Estimated by a model fitted to DFT

## diamond-cubic Ge in Fd-3m, B in place of one Ge atom paired with a Be interstitial
ML-estimated HSE06 results
pair binding energy at total charge +1: 0.78 eV

## rutile TiO2, nearest-neighbor pair of a C_i interstitial and a fluorine atom occupying an oxygen site
ML-estimated HSE06 results
remark: shallow levels aren't counted
ε(+3/+2) above the valence band maximum: 2.32 eV

## α-quartz SiO2 in P3221, Se at a site normally held by O and the Cu_i defect side by side
surrogate HSE06 results
remark: shallow levels aren't counted
+1/-1 ionization level above the VBM: 5.68 eV

## crystalline InGaZnO4, with Ga and Zn ordered in rows, complex of manganese substituting for zinc and a Fe_i interstitial
estimated HSE06 results
Fermi-level-dependent binding energy at the valence band's top: -1.38 eV

## molybdenite (MoS₂) in P6₃/mmc, Cl incorporated on the S sublattice neighboring a vanadium interstitial
estimated DFT-HSE06 results
association energy for Fermi level in the middle of the gap (positive = bound): 0.02 eV

## HfZrO4 in Pc, Mg atom occupying a Hf site paired with a Be interstitial, an ordered alloy
ML-HSE06 results
energy released by the reaction Mg_Hf(0) + Be_i(+2) → Mg_Hf–Be_i(+2): 0.8 eV

## wurtzite BeO, Ca on the Be sublattice paired with the Te-on-O substitution at nearest-neighbour distance
surrogate HSE06 results
binding energy (attraction positive) for Ca_Be(+1) + Te_O(+2) → Ca_Be–Te_O(+3): 1.97 eV

## diamond, Be on C's site next to Be on C's site
ML-estimated HSE06 results
remark: shallow levels aren't counted
thermodynamic -2/-3 level above the valence band: 4.95 eV

## HfO2 in P21/c, vanadium migration by the interstitial mechanism, monoclinic, charge +3
estimated r2SCAN results
migration barrier: 2.62 eV

## wurtzite ZnO in P63mc, Cr interstitial with the Ga_Zn substitutional defect as its nearest neighbour
ML-estimated HSE06 results
binding energy (positive if they attract) (Ga_Zn(+1) + Cr_i(+2) → Ga_Zn–Cr_i(+3)): -1.06 eV

## zinc-blende ZnS, Ti_int with charge +2
surrogate r2SCAN results
migration barrier: 1.2 eV

## zinc-blende CdTe, one Ti atom in place of a host Cd atom directly beside the Ag_Cd substitutional defect
estimated HSE06 results
remark: shallow levels aren't counted
location of ε(0/-1) above the valence band edge: 1.14 eV

## rock-salt MgO, I_O-V_Mg complex
estimated HSE06 results
binding energy (positive if they attract) (between neutral defects): 9.2 eV

## diamond cubic Si in Fd-3m, complex of the K interstitial and an interstitial Cr atom at nearest-neighbour separation
ML-estimated HSE06 results
remark: shallow levels aren't counted
ε(+2/+1) above the valence band maximum: 0.69 eV

## bixbyite Y2O3, nearest-neighbor pair of a Cl atom at an interstitial site and Zn substituting for Y
ML-predicted HSE06 results
binding energy, neutral complex from neutral partners: 2.15 eV

## orthorhombic YF3, Hf_int^+2
ML-predicted r2SCAN results
migration barrier: 1.82 eV